Surrogate-model predictions

Compound  Symmetry  Case  Functional  Binding energy (positive if they attract) (In_Hf(-1) + C_i(0) → In_Hf–C_i(-1)) [eV]
monoclinic HfO2  P21/c  In on Hf's site next to interstitial C  ML-predicted HSE  0.33